Surrogate-model predictions

Q: What does surrogate HSE06 give for substitutional magnesium on the silicon site next to substitutional selenium on the silicon site in 4H-SiC (remark: shallow levels aren't counted)?
A: The E<sub>c</sub> − ε(+1/0) is 2.72 eV.

Task: estimate the surrogate HSE06 result for substitutional carbon on the indium site next to substitutional nitrogen on the oxygen site in bixbyite In<sub>2</sub>O<sub>3</sub> (remark: shallow levels aren't counted).
Answer: E<sub>c</sub> − ε(+3/+2) 0.89 eV

Task: estimate the ML-HSE06 result for La on Ga's site next to interstitial N in wurtzite GaN [P63mc] (remark: shallow levels aren't counted).
Answer: ε(+1/0) − E<sub>v</sub> 1.73 eV

Task: estimate the estimated HSE06 result for substitutional nitrogen on the oxygen site next to a silicon-site vacancy in α-quartz SiO<sub>2</sub>.
Answer: pairing energy (neutral pair from neutral constituents, positive means attraction) 3.3 eV

Q: What does ML-estimated HSE06 give for substitutional silver on the aluminum site next to substitutional strontium on the aluminum site in AlN?
A: The pairing energy (Ag<sub>Al</sub><sup>+1</sup> + Sr<sub>Al</sub><sup>+1</sup> → (Ag<sub>Al</sub>-Sr<sub>Al</sub>)<sup>+2</sup>, positive means attraction) is 0.38 eV.

Task: estimate the ML-r²SCAN result for diffusion of interstitial cobalt in cubic Cu<sub>2</sub>O [Pn-3m, No. 224] (cuprite, q = +2).
Answer: migration barrier 0.52 eV

Task: estimate the ML-estimated HSE06 result for substitutional tin on the lanthanum site next to the nitrogen interstitial in A-La<sub>2</sub>O<sub>3</sub> (remark: shallow levels aren't counted).
Answer: ε(-2/-4) − E<sub>v</sub> 5.03 eV

Q: What does estimated HSE06 give for substitutional lanthanum on the hafnium site next to a hafnium-site vacancy in monoclinic HfO<sub>2</sub> [P2<sub>1</sub>/c, No. 14] (remark: shallow levels aren't counted)?
A: The ε(-1/-3) − E<sub>v</sub> is 2.14 eV.

Q: What does ML-HSE06 give for substitutional tungsten on the aluminum site next to substitutional zirconium on the aluminum site in α-Al<sub>2</sub>O<sub>3</sub> (remark: shallow levels aren't counted)?
A: The E<sub>c</sub> − ε(-1/-2) is 0.97 eV.

Q: What does ML-predicted HSE06 give for As on S's site next to Ca on Mo's site in 2H-MoS2 [P63/mmc]?
A: The pairing energy (neutral pair from neutral constituents, positive means attraction) is 0.93 eV.

Task: estimate the surrogate r²SCAN result for diffusion of interstitial germanium in hexagonal Si<sub>3</sub>N<sub>4</sub> [P6<sub>3</sub>/m, No. 176] (β-phase, q = -2).
Answer: migration barrier 0.4 eV

Q: What does surrogate HSE06 give for interstitial Cr next to interstitial F in diamond-cubic Ge [Fd-3m] (remark: shallow levels aren't counted)?
A: The ε(+1/0) − E<sub>v</sub> is 0.39 eV.

Q: What does ML-estimated HSE06 give for diffusion of interstitial zirconium in cubic ZnS [F-43m, No. 216] (zinc-blende, q = +4)?
A: The migration barrier is 1.79 eV.

Task: estimate the ML-predicted HSE06 result for Cl on O's site next to Mg on Zn's site in wurtzite ZnO [P63mc].
Answer: pairing energy (Cl<sub>O</sub><sup>+1</sup> + Mg<sub>Zn</sub><sup>0</sup> → (Cl<sub>O</sub>-Mg<sub>Zn</sub>)<sup>+1</sup>, positive means attraction) -0.11 eV

Q: What does ML-HSE06 give for diffusion of interstitial manganese in cubic Sc<sub>2</sub>O<sub>3</sub> [Ia-3, No. 206] (bixbyite, q = +3)?
A: The migration barrier is 1.2 eV.

Q: What does surrogate r²SCAN give for oxygen-vacancy-assisted migration of oxygen-site fluorine in hexagonal BeO [P6<sub>3</sub>mc, No. 186] (wurtzite, q = +1)?
A: The migration barrier is 4.65 eV.

Task: estimate the ML-predicted HSE06 result for a vacancy of N next to interstitial Cr in h-BN [P63/mmc] (remark: shallow levels aren't counted).
Answer: ε(+2/+1) − E<sub>v</sub> 0.75 eV

Task: estimate the ML-estimated HSE06 result for a substitutional beryllium dopant next to the beryllium interstitial in cubic diamond (C) (remark: shallow levels aren't counted).
Answer: ε(+1/0) − E<sub>v</sub> 0.62 eV

Q: What does ML-estimated r²SCAN give for fluorine-vacancy-assisted migration of fluorine-site chlorine in cubic CaF<sub>2</sub> [Fm-3m, No. 225] (fluorite-type, q = +1)?
A: The migration barrier is 1.9 eV.

Task: estimate the ML-HSE06 result for substitutional sulfur on the oxygen site next to the chromium interstitial in monoclinic Ga<sub>2</sub>O<sub>3</sub>.
Answer: pairing energy (E<sub>F</sub> at midgap, positive means attraction) 0.03 eV

Q: What does estimated r²SCAN give for diffusion of interstitial boron in cubic ordered Si<sub>0.5</sub>Ge<sub>0.5</sub> [F-43m, No. 216] (ordered zinc-blende, q = +3)?
A: The migration barrier is 0.55 eV.

Task: estimate the ML-estimated r²SCAN result for As migration by the interstitial mechanism in MgO [Fm-3m] (rock-salt, charge +5).
Answer: migration barrier 2.94 eV

Task: estimate the ML-predicted r²SCAN result for Ag migration by the vacancy mechanism in SnO2 [P42/mnm] (rutile, on Sn's site, paired with a vacancy of Sn, charge -6).
Answer: migration barrier 2.03 eV

Task: estimate the ML-estimated HSE06 result for substitutional boron on the indium site next to substitutional cadmium on the gallium site in monoclinic InGaZnO<sub>4</sub> [P2/m, No. 10] (compositionally ordered alloy).
Answer: pairing energy (neutral pair from neutral constituents, positive means attraction) 0.61 eV

Task: estimate the ML-predicted HSE06 result for substitutional hafnium on the indium site next to a gallium-site vacancy in CuAu-I ordered In<sub>0.5</sub>Ga<sub>0.5</sub>As [P-4m2, No. 115] (compositionally ordered alloy).
Answer: pairing energy (neutral pair from neutral constituents, positive means attraction) 1.04 eV

Q: What does estimated HSE06 give for substitutional cadmium on the germanium site next to substitutional fluorine on the oxygen site in rutile GeO<sub>2</sub>?
A: The pairing energy (Cd<sub>Ge</sub><sup>-2</sup> + F<sub>O</sub><sup>+1</sup> → (Cd<sub>Ge</sub>-F<sub>O</sub>)<sup>-1</sup>, positive means attraction) is 1.37 eV.

Q: What does ML-predicted r²SCAN give for diffusion of interstitial titanium in cubic BAs [F-43m, No. 216] (zinc-blende, q = +2)?
A: The migration barrier is 2.58 eV.

Task: estimate the surrogate r²SCAN result for diffusion of interstitial fluorine in tetragonal SrTiO<sub>3</sub> [I4/mcm, No. 140] (tetragonal, q = -1).
Answer: migration barrier 0.97 eV

Q: What does ML-estimated r²SCAN give for silicon-vacancy-assisted migration of silicon-site selenium in Si (q = -2)?
A: The migration barrier is 1.84 eV.

Q: What does ML-predicted HSE06 give for substitutional indium on the tungsten site next to substitutional niobium on the tungsten site in 2H-WS<sub>2</sub> [P6<sub>3</sub>/mmc, No. 194]?
A: The pairing energy (In<sub>W</sub><sup>-2</sup> + Nb<sub>W</sub><sup>-1</sup> → (In<sub>W</sub>-Nb<sub>W</sub>)<sup>-3</sup>, positive means attraction) is -1.06 eV.

Q: What does surrogate HSE06 give for Sc on Hf's site next to interstitial Be in HfZrO4 [Pc] (an ordered alloy)?
A: The pairing energy (Sc<sub>Hf</sub><sup>-1</sup> + Be<sub>i</sub><sup>-2</sup> → (Sc<sub>Hf</sub>-Be<sub>i</sub>)<sup>-3</sup>, positive means attraction) is -0.05 eV.

Q: What does ML-HSE06 give for substitutional sodium on the gallium site next to the nickel interstitial in GaAs?
A: The pairing energy (Na<sub>Ga</sub><sup>-2</sup> + Ni<sub>i</sub><sup>0</sup> → (Na<sub>Ga</sub>-Ni<sub>i</sub>)<sup>-2</sup>, positive means attraction) is 0.38 eV.